# Predictions of a model fitted to DFT for real and hypothetical materials

ML-r²SCAN+rVV10 with HSE06 band edges run on silver beryllium tin selenide Ag₂BeSnSe₄ (I4̄), F_Se, in the growth limit that most favours this defect (remark: further charges may be stable) finished: formation energy with Fermi level in mid gap = 1.97 eV
ML-hybrid DFT (HSE06) run on Li₃SbO₄ (P2/c), C_O (remark: further charges may be stable) finished: transition level above valence band (0/-1) = 3.22 eV